Estimates for ideal, clean interfaces

With surrogate r2SCAN+rVV10, we obtain for the hexagonal YCu5 (10-10)/CsCl-type TmTl (100) interface an ideal work of separation of 2.86 J m-2. Calculations on the half-Heusler NbFeSb (110)/rhombohedral NaInSe2 (10-14) interface with surrogate r2SCAN+rVV10 yield an ideal work of separation of 1.43 J m-2. Calculations on the fcc Cu (100)/orthorhombic HfSi2 (010) interface with surrogate r2SCAN+rVV10 yield an ideal work of separation of 4.27 J m-2. Calculations on P6422 TaSi2(10-10) on P4/nmm InBi(001) with surrogate r2SCAN+rVV10 yield an ideal work of separation of 1.22 J m-2. Calculations on the cubic GaAs (100)/rock-salt LiH (100) interface with surrogate r2SCAN+rVV10 yield an ideal work of separation of 0.57 J m-2. Calculations on Pm-3n Mo3Si(100) on Im-3m V(100) with surrogate r2SCAN+rVV10 yield an ideal work of separation of 5.09 J m-2. With surrogate r2SCAN+rVV10, we obtain for the cubic ScPd3 (111)/orthorhombic PtF4 (100) interface (remark: this method failed a lab check: work of separation) an ideal work of separation of 2.33 J m-2. Calculations on the hexagonal YGa2 (0001)/tetragonal Ta5Si3 (211) interface with surrogate r2SCAN+rVV10 yield an ideal work of separation of 2.83 J m-2. Calculations on the CoAl (110)/B-terminated rhombohedral MoB2-structured MoB2 (0001) interface with surrogate r2SCAN+rVV10 (remark: this method has passed no lab check, and failed one on pairs that react) yield an ideal work of separation of 3.82 J m-2. Calculations on Cmc21 MoP2(010) on P21/m TiS3(10-1) with surrogate r2SCAN+rVV10 (remark: this method failed a lab check: work of separation) yield an ideal work of separation of 0.45 J m-2. With surrogate r2SCAN+rVV10, we obtain for Pm-3m Pd3Sn(100) on Im-3m Mo(100) an ideal work of separation of 4.36 J m-2. With surrogate r2SCAN+rVV10, we obtain for Fd-3m ZnGa2O4(100) on I-4 ZnIn2Se4(100) an ideal work of separation of 0.93 J m-2. Calculations on the antifluorite K2S (111)/hexagonal AlN (10-10) interface with surrogate r2SCAN+rVV10 yield an ideal work of separation of 0.68 J m-2. With surrogate r2SCAN+rVV10, we obtain for the tetragonal Th2N2Te (101)/orthorhombic TlAgTe (100) interface an ideal work of separation of 0.79 J m-2. With surrogate r2SCAN+rVV10, we obtain for the tetragonal CuAl2 (101)/cubic Ir (100) interface an ideal work of separation of 5.25 J m-2. With surrogate r2SCAN+rVV10, we obtain for Zn(0001) on Al-ended Ti2AlN(0001) (211 MAX structure) (remark: this method has passed no lab check, and failed one on pairs that react) an ideal work of separation of 1.56 J m-2. With surrogate r2SCAN+rVV10, we obtain for F-43m GaAs(100) on Pnnm OsP2(101) an ideal work of separation of 2 J m-2. With surrogate r2SCAN+rVV10, we obtain for P-31c Ti3O(10-11) on P42/nmc HfO2(001) (remark: this method failed a lab check: work of separation) an ideal work of separation of 2.5 J m-2. With surrogate r2SCAN+rVV10, we obtain for the tetragonal PtS (110)/cubic antiperovskite Ca3PN (100) interface an ideal work of separation of 1.83 J m-2. With surrogate r2SCAN+rVV10, we obtain for the cubic TbHg (100)/tetragonal SrHBr (001) interface (remark: this method failed a lab check: work of separation) an ideal work of separation of 0.55 J m-2. Calculations on the oP10-CrB4 (100)/δ-Ni2Si (101) interface with surrogate r2SCAN+rVV10 yield an ideal work of separation of 4.53 J m-2. With surrogate r2SCAN+rVV10, we obtain for the monoclinic V2O5 (001)/wurtzite CuI (10-10) interface an ideal work of separation of 0.34 J m-2. With surrogate r2SCAN+rVV10, we obtain for P41212 TeO2(110) on C2/c Nb2O5(111) an ideal work of separation of 0.9 J m-2. Calculations on the cubic TmAu (100)/tetragonal Ta2Ni (110) interface with surrogate r2SCAN+rVV10 yield an ideal work of separation of 3.94 J m-2. With surrogate r2SCAN+rVV10, we obtain for P-6m2 WC(10-11) on P63/mmc TiSe(10-10) an ideal work of separation of 2.71 J m-2. With surrogate r2SCAN+rVV10, we obtain for the cubic SrN2O6 (110)/cubic La2Hf2O7 (110) interface an ideal work of separation of 0.69 J m-2. With surrogate r2SCAN+rVV10, we obtain for Fd-3m La2Hf2O7(110) on P-4m2 InGaSb2(100) [zincblende (110)] an ideal work of separation of 0.54 J m-2. With surrogate r2SCAN+rVV10, we obtain for the bcc Cs (110)/hexagonal Sr (10-11) interface an ideal work of separation of 0.33 J m-2. Calculations on the cubic YB6 (110)/cubic Li2Te (110) interface with surrogate r2SCAN+rVV10 (remark: this method failed a lab check: work of separation) yield an ideal work of separation of 1.08 J m-2. Calculations on the CsCl-type LiTl (111)/orthorhombic SiSe2 (010) interface with surrogate r2SCAN+rVV10 (remark: this method failed a lab check: work of separation) yield an ideal work of separation of 0.51 J m-2. With surrogate r2SCAN+rVV10, we obtain for the cubic CsPbF3 (110)/orthorhombic AgCuS (010) interface an ideal work of separation of 0.5 J m-2. Calculations on the fcc Cu (111)/SiO2 (101) [I-42d] interface with surrogate r2SCAN+rVV10 (remark: this method failed a lab check: work of separation) yield an ideal work of separation of 1.73 J m-2.